Approximate values from a learned model (not simulated directly)

Task: estimate the ML-r2SCAN+rVV10 result for the (001) Ba(TeH)Ag surface [Pnma].
Answer: ionization energy 4.52 eV

Task: estimate the ML-r2SCAN+U result for Cs4FeRuO6 [C2].
Answer: formation energy -1.55 eV per atom